According to ML-r2SCAN+U, the (211) surface plane of NiK2O2 [I4/mmm] has a surface energy γ of 0.35 J/m².
At the ML-r2SCAN+rVV10 level, the (110) surface plane of OsRu2Ti3P3 [Cm] shows a surface energy γ of 2.33 J/m².
According to ML-r2SCAN meta-GGA, the (010) surface of Ba2(PO4)I [P21/c] has a surface energy γ of 0.37 J/m².
According to ML-r2SCAN+rVV10, the (10-14) surface plane of Ce3LaK4S8 [R-3m] has a surface energy γ of 0.54 J/m².
At the ML-r2SCAN meta-GGA level, the (010) surface plane of PaCa2Rb3O6 [C2/m] shows a surface energy γ of 0.63 J/m².
According to ML-r2SCAN+rVV10, the (001) surface plane of Cu2TeS2 [C2] has a surface energy γ of 0.39 J/m².
At the ML-r2SCAN meta-GGA level, the (100) surface plane of LiRbO [Cmce] shows a surface energy γ of 0.23 J/m².
At the ML-GGA-PBEsol level, the (110) surface plane of ZnTh2N [P-4m2] shows a surface energy γ of 1.11 J/m².
According to ML-r2SCAN meta-GGA, the (105) surface of Al2Pd2Cu [I4/mmm] has a surface energy γ of 1.43 J/m².
According to ML-r2SCAN meta-GGA, the (10-4) surface plane of Be3Mg2Te5 [P21] has a surface energy γ of 0.34 J/m².
According to ML-GGA-PBEsol, the (110) surface plane of TiSr2O4 [Fmm2] has a surface energy γ of 1.04 J/m².
At the ML-r2SCAN meta-GGA level, the (2-10) surface plane of Sn4Zn8Si4AsP15 [P1] shows a surface energy γ of 0.89 J/m².
At the ML-r2SCAN meta-GGA level, the (010) surface of BiPS4 [Pbcn] shows a surface energy γ of 0.12 J/m².
According to ML-r2SCAN meta-GGA, the (011) surface plane of MgGe2O10V2 [P21/c] has a surface energy γ of 0.82 J/m².
According to ML-r2SCAN+rVV10, the (11-26) surface of MgBeS2 [R-3m] has a surface energy γ of 0.55 J/m².
According to ML-r2SCAN meta-GGA, the (10-11) surface plane of W3MgN6 [R3m] has a surface energy γ of 2.54 J/m².